Calculated results with some random noise added

ferroelectric orthorhombic hafnium(IV) oxide, Sc–Sr complex (Sc_{Hf}–Sr_{Hf})
functional: approximate HSE06 hybrid DFT
transition level above valence band (0/-1): 0.9 eV